Rough figures, taken from calculations and perturbed at random.

Based on approximate HSE06 + spin-orbit coupling, the hole barrier from the first layer into the second for the junction between InP and In$_{0.75}$Al$_{0.25}$As$_{0.6875}$P$_{0.3125}$, (001) orientation, at the in-plane lattice constant of InP is estimated at -0.34 eV.
Entry for aluminum at the germanium position complexed with phosphorus at the germanium position (Al$_\text{Ge}$–P$_\text{Ge}$) in alpha-quartz germanium oxide: approximate DFT-HSE06 binding energy (positive if they attract) (between neutral defects) = 4.8 eV.
When P for Si in plane 1 (site 3, with 4 Ti and 2 Si as neighbours) at a contact of amorphous Ti0.50(Si,Ge)0.50 on Si0.5Ge0.5, sample 6 is treated with approximate r2SCAN (VASP, unrelaxed, k points: 4), the segregation energy from the bulk is -1.69 eV.
Here the segregation energy at the deepest site for the Au host with Sc solute at T = 750 K is given by approximate DFT-r2SCAN as about 0.03 eV.
For the metastable transition level above valence band (-1/-2) of Ga on Al's site in α-Al2O3 (R-3c) (remark: some electrons of Ga_Al(-2) may be the host's own), approximate DFT-HSE06 yields about 7.15 eV.
If you need the binding energy (positive if they attract) (between neutral defects) for Ga on Ge's site next to Sb on Ge's site in rutile GeO2 (P42/mnm), approximate DFT-HSE06 gives 4.3 eV.
The short answer is that the approximate DFT-r2SCAN energy relative to the main interface site (in place of Ga, in the interior of GaN) for B in place of Ga or In at the interface of In0.25Ga0.75N on GaN(0001) (2.85×10¹⁴ per cm²) is about 0.63 eV.
The value we adopt for the approximate DFT-r2SCAN migration barrier (in all three dimensions) of Au$_\text{i}$ diffusion in monoclinic hafnium dioxide (#14, charge state +3) is about 3.41 eV.
The approximate DFT-HSE06 result for the metastable transition level below conduction band (+1/0) of C on N's site next to Li on Al's site in wurtzite AlN (P63mc) (remark: C_N–Li_Al can rearrange into a lower defect) is about 3.94 eV.
Density functional theory with approximate DFT-r2SCAN puts the upper bound on the migration barrier (in all three dimensions) for O$_\text{i}$ diffusion in orthorhombic nickel monosilicide (#62) at 1.3 eV.
Result for LaOBr on LaOI (remark: this method failed a lab check: barrier for holes), approximate r2SCAN+rVV10 with HSE06 band edges level, hole barrier from the lower sheet into the upper: 0.9 eV.
Based on approximate DFT-r2SCAN, the migration barrier (in all three dimensions) for Ca$_\text{i}$ diffusion in zinc-blende ZnTe (#216, charge state +2) is estimated at about 1.39 eV.
The table lists the approximate r2SCAN (VASP, relaxed) segregation energy from the bulk for B substituting for Si in plane 2 (site 1, 4 Si neighbors) at the a-Zr$_{0.50}$Si$_{0.50}$/Si interface, sample 3 as about -0.75 eV.
Entry for beryllium substituted for germanium or silicon at the interface of Ge grown on Si(111) (1.95×10¹⁴ per cm²): approximate DFT-r2SCAN segregation energy (from the interior of Si) = about -1.08 eV.
The hole barrier obtained with approximate r2SCAN with HSE06 band edges for Os on α-Ga$_{2}$O$_{3}$ (0001) (remark: this method failed its lab check) is about 4.75 eV.
